{"compound": "amorphous C65Si27H8 at 2.014 g/cm³", "method": "ML-r2SCAN+rVV10", "remark": "a learned potential made the glass", "E [GPa]": 138}
{"compound": "InTaO4", "space_group": "Cmcm", "system": "(011) surface", "method": "an ML model of the study of adsorption in HSE06 (starting from r2SCAN's structures)", "hydrogen adsorption energy calculated with the HSE06 hybrid functional [eV]": 0.14}
{"compound": "FeIr5", "space_group": "Cmmm, no. 65", "system": "(010) slab", "method": "ML-RPBE", "ΔE_O (RPBE) [eV]": 0.54}
{"compound": "C14H17BrI2N2Se", "space_group": "P-1, no. 2", "method": "ML-r2SCAN+rVV10", "effective mass (holes) [m_e]": 6.5}